# Machine-learning estimates for materials that may not exist (not simulated directly)

Q: What does an ML model of the study of adsorption in HSE06+D4 (starting from r²SCAN+rVV10's structures) give for the (10$\bar{1}$0) face of trigonal PtLiSb$_2$ (P$\bar{3}$m1, trigonal)?
A: The HSE06-D4 adsorption energy of CO is -0.66 eV.

Task: estimate the ML model of the study of adsorption in HSE06 (starting from r²SCAN's structures) result for the (1 1 0) face of tetragonal Ir$_5$ScCsSi$_2$ (P4/mmm, tetragonal).
Answer: H adsorption energy (HSE06) -1.02 eV

Task: estimate the ML-DFT-r2SCAN result for the (1 0 0) face of tetragonal ZnBaSbTe$_4$ (I4/mcm, tetragonal).
Answer: *OOH adsorption energy ΔE from r2SCAN 3.79 eV

Q: What does ML-RPBE give for the (1 1 0) face of tetragonal Nb$_2$RbPS$_{12}$ (I$\bar{4}$, tetragonal)?
A: The RPBE E$_{ad}$(OH) is 0.63 eV.

Q: What does an ML model of the study of adsorption in HSE06+D4 (starting from r²SCAN's structures) give for the (001) surface of La31FeAg3Sn (Pmmm)?
A: The HSE06+D4 adsorption energy of sulfur is -3.85 eV.

Q: What does ML-RPBE give for the (041) surface of Ti21Nb3C4 (Pbam)?
A: The RPBE ΔE$_{ads}$(*H) is -1.10 eV.

Task: estimate the ML-BEEF-vdW, on RPBE's structures result for the (1 0 2) face of tetragonal Ag$_8$Cd$_3$ZnTi$_4$Se$_{16}$ (I$\bar{4}$2m, tetragonal).
Answer: BEEF-vdW adsorption energy of CO -0.64 eV

Q: What does ML-DFT-r2SCAN give for the (2 1 1) face of cubic trimanganese silicide (Pm$\bar{3}$n, cubic)?
A: The *OOH adsorption energy ΔE from r2SCAN is 2.40 eV.

Task: estimate the ML-RPBE result for the (1 1 0) face of orthorhombic Rh$_2$V (Pmmn, orthorhombic).
Answer: RPBE E$_{ad}$(CO) -1.64 eV

Q: What does ML-DFT-r2SCAN give for the (152) surface of LaMg7Zn5 (Imm2)?
A: The H adsorption energy (r2SCAN) is -0.52 eV.

Task: estimate the ML model of the study of adsorption in HSE06+D4 (starting from r²SCAN's structures) result for the (100) surface of CaNi2Sb2 (P4/nmm).
Answer: HSE06+D4 adsorption energy of hydrogen -0.50 eV

Q: What does ML-RPBE give for the (0 0 1) face of orthorhombic Ir$_4$CuLa$_2$ (Amm2, orthorhombic)?
A: The RPBE ΔE$_{ads}$(*N) is -0.69 eV.